selenium in nickel at 650 K by ML-r²SCAN => free energy of segregation to grain boundaries -0.90 eV
bromine in nickel at 800 K by ML-r²SCAN => free energy of segregation to grain boundaries -1.24 eV
N in Cu at 800 K by ML-r²SCAN => free energy of segregation to grain boundaries -0.57 eV
Cl in an hcp Co matrix (T = 850 K) by ML-r²SCAN => free energy of segregation to grain boundaries -1.09 eV
rhodium in aluminum at 750 K by ML-r²SCAN => free energy of segregation to grain boundaries -0.51 eV
oxygen in ruthenium at 550 K by ML-r²SCAN => free energy of segregation to grain boundaries -1.47 eV
oxygen in aluminum at 500 K by ML-r²SCAN => free energy of segregation to grain boundaries -0.34 eV
scandium in nickel at 700 K by ML-r²SCAN => free energy of segregation to grain boundaries -0.92 eV
iodine in copper at 400 K by ML-r²SCAN => free energy of segregation to grain boundaries -1.32 eV
bromine in copper at 500 K by ML-r²SCAN => free energy of segregation to grain boundaries -1.15 eV
Sn in Al at 900 K by ML-r²SCAN => free energy of segregation to grain boundaries -0.64 eV
Pb in Rh at 700 K by ML-r²SCAN => free energy of segregation to grain boundaries -0.87 eV
ruthenium in nickel at 800 K by ML-r²SCAN => free energy of segregation to grain boundaries -0.23 eV
selenium in nickel at 450 K by ML-r²SCAN => free energy of segregation to grain boundaries -0.94 eV
B in Ta at 500 K by ML-r²SCAN => free energy of segregation to grain boundaries -2.65 eV
Nb in Mo at 650 K by ML-r²SCAN => free energy of segregation to grain boundaries -0.12 eV
lead in silver at 900 K by ML-r²SCAN => free energy of segregation to grain boundaries -0.27 eV
zirconium in aluminum at 500 K by ML-r²SCAN => free energy of segregation to grain boundaries -0.45 eV
antimony in tungsten at 600 K by ML-r²SCAN => free energy of segregation to grain boundaries -1.84 eV
iron in silver at 450 K by ML-r²SCAN => free energy of segregation to grain boundaries -0.09 eV
lead in rhodium at 400 K by ML-r²SCAN => free energy of segregation to grain boundaries -0.91 eV
tantalum in ruthenium at 750 K by ML-r²SCAN => free energy of segregation to grain boundaries -0.25 eV
Tl in Ta at 600 K by ML-r²SCAN => free energy of segregation to grain boundaries -0.53 eV
rhodium in copper at 800 K by ML-r²SCAN => free energy of segregation to grain boundaries -0.13 eV